{"formula": "Pd6Te", "sg": "Pnma, #62", "case": "(100) slab", "xc": "an ML model of the study of adsorption in HSE06 (starting from r2SCAN's structures)", "energy of carbon adsorption with the Heyd–Scuseria–Ernzerhof (HSE06) functional [eV]": 2.1}
{"formula": "stack of two La2AsI2 monolayers", "xc": "ML-r2SCAN+rVV10", "remark": "this method failed a lab check", "interfacial work of separation [J/m2]": 0.21}
{"formula": "Mg11Pt4In9", "sg": "Cmmm, #65", "case": "(131) slab", "xc": "ML-r²SCAN", "surface formation energy [J/m2]": 0.8}
{"formula": "stack of two CrTe3 monolayers", "xc": "ML-r2SCAN+rVV10", "remark": "this method failed a lab check", "interfacial work of separation [J/m2]": 0.42}
{"formula": "a-GeTeSe (atomic ratio Ge:Te:Se = 31:14:55)", "xc": "ML-r²SCAN", "remark": "a learned potential made the glass", "static dielectric constant": 10}
{"formula": "Ba3W2O9", "sg": "R-3c, #167", "case": "tungsten-site tantalum (TaW)", "xc": "ML-HSE06", "remark": "further charges may be stable", "(0/+) charge transition level above the VBM [eV]": 0.7}
{"formula": "Ba2Pd3", "sg": "Cmce, #64", "xc": "ML-r²SCAN", "plasma frequency [eV]": 2.0}
{"formula": "In0.75Al0.25As0.375P0.625/In0.125Al0.875As heterojunction, (001) orientation, at the in-plane lattice constant of GaAs", "xc": "ML-HSE06 + spin-orbit coupling", "remark": "this method failed a lab check", "valence band offset ΔEv (positive if lower in In0.125Al0.875As) [eV]": 0.2}
{"formula": "CoNi3Be5", "sg": "I-4m2, #119", "xc": "ML-r²SCAN", "predicted VBM–CBM gap [eV]": 0.0}
{"formula": "LaNiN3", "sg": "C2/m, #12", "xc": "ML-r²SCAN", "remark": "without LO-TO splitting", "highest optical phonon frequency at Γ [cm-1]": 1980}
{"formula": "Cs2ZnBr4", "sg": "Pnma", "xc": "ML-r2SCAN+rVV10", "modulus of rigidity (G) [GPa]": 6}
{"formula": "Ru3I2O7", "sg": "Cmmm", "xc": "ML-r2SCAN+rVV10", "predicted VBM–CBM gap [eV]": 0.0}
{"formula": "Mg4CdSi3Se4S4", "sg": "R3", "case": "N on S's site", "xc": "an ML model of the study of a defect (r2SCAN, against HSE06's band edges, with one trapped carrier's self-interaction removed)", "remark": "further charges may be stable", "ΔHf of the defect at EF = E_VBM + Eg/2 in its most favorable growth limit [eV]": 2.1}
{"formula": "Sr3ZrTe5", "sg": "I4/mcm, #140", "xc": "ML-r2SCAN+rVV10", "bulk modulus K [GPa]": 32}
{"formula": "amorphous Si53Ta47 oxynitride with 20% N", "xc": "an ML model of a learned potential", "mass per unit volume [g/cm³]": 4.8}
{"formula": "Ba2MgIn2P4", "sg": "C2/m, #12", "xc": "ML-r2SCAN+rVV10", "bulk modulus K [GPa]": 50}
{"formula": "CrSbTe", "sg": "P2_13, #198", "xc": "ML-r²SCAN", "formation energy per atom [eV/atom]": -0.3}
{"formula": "In0.0625Ga0.9375Sb/Al0.25Ga0.75Sb heterojunction, (001) orientation, at the in-plane lattice constant of InP", "xc": "ML-HSE06 + spin-orbit coupling", "remark": "this method failed a lab check", "conduction band offset ΔEc (positive if lower in In0.0625Ga0.9375Sb) [eV]": 0.1}
{"formula": "amorphous SiO2/HfO2 with a mixed-oxide dipole layer (75% Pm, 25% Ga)", "xc": "ML-r²SCAN", "remark": "a learned potential made the glass; this method failed a lab check; the HfO2 is largely crystalline", "ΔVT [V]": -0.44}
{"formula": "In0.6875Al0.3125As0.25P0.75/AlAs0.75Sb0.25 on InP(001)", "xc": "ML-HSE06 + spin-orbit coupling", "remark": "this method failed a lab check", "valence band offset ΔEv (positive if lower in AlAs0.75Sb0.25) [eV]": -0.3}
{"formula": "Ba2Mg4Ge3As", "sg": "P-4m2, #115", "xc": "ML-r²SCAN", "plasma frequency [eV]": 4.3}
{"formula": "BaCeAs2", "sg": "Fd-3m, #227", "case": "(331) slab", "xc": "ML-r2SCAN+rVV10", "ionisation energy [eV]": 3.5}
{"formula": "C12H9Br2NGa2Se", "sg": "P-1, #2", "xc": "ML-r2SCAN+rVV10", "CBM effective mass [m₀]": 6}
{"formula": "ZnZrY metallic glass (atomic ratio Zn:Zr:Y = 52:39:9)", "xc": "ML-r²SCAN", "remark": "a learned potential made the glass", "density (d) [g/cm³]": 6.6}